These calculated values have been blurred a little, so none is exact

Formula & Space group & Case & Theory & Remark & Result \\
\hline
LaAlO3 & R-3c & migration of interstitial Ta, rhombohedral, charge +2, unpaired electrons: 1 & approximate HSE06 & - & migration barrier (in all three dimensions) 1.66 eV \\
InGaZnO4 & P2/m & +2 state of interstitially diffusing Ge, ordered crystalline & approximate HSE06 & - & hopping barrier for long-range diffusion (along [0 1 0]) 1.36 eV \\
zinc-blende CdTe & - & Mg interstitial [+2] & approximate r2SCAN & - & diffusion barrier (in all three dimensions) 0.48 eV \\
GeO2 & P42/mnm & Hf migration by the interstitial mechanism, rutile, charge +4 & approximate HSE06 & In r2SCAN a form with the displaced host atom further from the guest, or the host further rearranged, lies up to 0.7 eV below the lowest compact form & migration barrier (along [0 0 1]) 2.36 eV \\
WS2 & - & Ta interstitial with charge 0, bulk 2H, unpaired electrons: 5 & approximate r2SCAN & If the spin changes on the way, to 1 unpaired electrons, the barrier in r2SCAN could be as low as 1.19 eV; If the spin changes on the way, to 1 unpaired electrons, the barrier in HSE06 could be as low as 1.63 eV; If the spin changes on the way, to 3 unpaired electrons, the barrier in r2SCAN could be as low as 1.25 eV; If the spin changes on the way, to 3 unpaired electrons, the barrier in HSE06 could be as low as 1.65 eV & rate-limiting migration barrier (within the (0 0 1) plane) 2.33 eV \\
wurtzite ZnO & - & Pd interstitial, q = +1, unpaired electrons: 1 & approximate r2SCAN & - & kinetic barrier to long-range diffusion (within the (0 0 1) plane) 0.2 eV \\
Y2O3 & Ia-3 & scandium hopping via vacancies, bixbyite, on Y's site, paired with a vacancy of Y, charge -3 & approximate HSE06 & - & long-range migration barrier (in all three dimensions) 2.6 eV \\
GaAs & F-43m & Sc hopping via vacancies, zinc-blende, on Ga's site, paired with a vacancy of Ga, charge -3 & approximate r2SCAN & - & activation energy for migration (in all three dimensions) 2.44 eV \\